{"formula": "cubic AlAs (110)/cubic CdTe (100) heterointerface, lattice match 2", "xc": "ML-r2SCAN+rVV10 with HSE06 band edges", "hole barrier from AlAs into CdTe [eV]": -0.30}
{"formula": "Ba1 Cd4 S3 Se4 Si1", "sg": "R3m", "case": "point defect V_Ba (q = 0), Ba-rich", "xc": "ML-r²SCAN", "formation energy [eV]": 6.90}
{"formula": "MgAgP", "sg": "F-43m", "xc": "ML-r²SCAN", "electronic part of the relative permittivity (εel)": 11.4}
{"formula": "Ag3 Ca3 O1 V3", "sg": "Cm", "xc": "ML-HSE", "predicted bandgap energy [eV]": 0.00}
{"formula": "hexagonal TaSi2 (10-10)/trigonal AgScSe2 (10-10)", "xc": "ML-r2SCAN+rVV10", "remark": "this method failed a lab check", "work of separation [J m-2]": 1.71}
{"formula": "monolayer SnSe on Ta2Se", "xc": "ML-r2SCAN+rVV10", "work of separation without relaxation [J m-2]": 0.38}
{"formula": "Cu4Au3", "sg": "R-3", "xc": "ML-r²SCAN", "ΔEf [eV atom⁻¹]": -0.02}
{"formula": "Cs2In4Ni2Au", "sg": "Cmcm", "xc": "ML-r2SCAN+rVV10", "shear modulus [GPa]": 14.9}
{"formula": "monolayer GaTe on NiTe2", "xc": "ML-r2SCAN+rVV10", "work of separation without relaxation [J m-2]": 0.25}
{"formula": "film of Cd (0001) on Ti-terminated Ti2AlN (0001) (211 MAX type)", "xc": "ML-r2SCAN+rVV10", "remark": "this method failed a lab check", "work of separation [J m-2]": 2.97}
{"formula": "Ir1 O6 Pb2", "sg": "P42/mnm", "xc": "ML-r²SCAN", "ΔEf [eV atom⁻¹]": -0.91}
{"formula": "a-Sb32Se17S51 (at.%)", "xc": "ML-r2SCAN+D3", "remark": "a learned potential made the glass", "predicted gap without tail states [eV]": 1.28}
{"formula": "4H-SiC covered by a-Ga0.6P0.4O1.9", "xc": "ML-r2SCAN with hybrid band edges", "remark": "a learned potential made the glass; this method failed a lab check", "ΔEc (Ga0.6P0.4O1.9 relative to 4H-SiC) [eV]": 1.15}
{"formula": "Fe3 Ru1 Zr4", "sg": "P4/mmm", "xc": "ML-r²SCAN", "intraband plasma frequency [eV]": 3.50}
{"formula": "Cu7 Sb1", "sg": "Fm-3m", "xc": "ML-r²SCAN", "room-temperature resistivity [μΩ·cm]": 9.0}
{"formula": "a-C58Si20H16N6 (density 2.777 g/cm³)", "xc": "ML-r2SCAN+rVV10", "remark": "a learned potential made the glass", "tensile modulus [GPa]": 290}
{"formula": "ThMo2Fe2C", "sg": "P4/mbm", "case": "(111) surface", "xc": "ML-r2SCAN+rVV10", "surface energy per unit area [J m-2]": 2.42}
{"formula": "Cu2 S7 Ta2", "sg": "P-1", "case": "(010) facet, from the bulk band edges", "xc": "ML-HSE", "ionization energy [eV]": 6.19}
{"formula": "Ge1 O2 Rb3", "sg": "P41212", "xc": "ML-r²SCAN", "ΔEf [eV atom⁻¹]": -1.34}
{"formula": "a-(GeO2)0.76(Nb2O5)0.17(TiO2)0.07", "xc": "ML-r2SCAN+rVV10", "remark": "a learned potential made the glass", "tensile modulus [GPa]": 51.4}
{"formula": "Bi4 S7 Sn1", "sg": "P-3m1", "case": "point defect V_Bi, optimal growth conditions for forming the defect", "xc": "ML-r2SCAN+rVV10 with HSE06 band edges", "remark": "further charges may be stable", "E_form (EF at midgap) [eV]": 0.91}
{"formula": "tetragonal TiAl3 (112)/rhombohedral Ca2PI (10-14) stack, lattice match 4", "xc": "ML-r2SCAN+rVV10 with HSE06 band edges", "remark": "this method failed a lab check", "φBn [eV]": 0.69}
{"formula": "F6 In3 V1", "sg": "Pnnm", "xc": "ML-r2SCAN+U", "effective mass of electrons [mₑ]": 13.3}
{"formula": "B2 Cs1 O4", "sg": "P21", "xc": "ML-r²SCAN", "remark": "without LO-TO splitting", "highest optical phonon frequency at Γ [cm^-1]": 1472}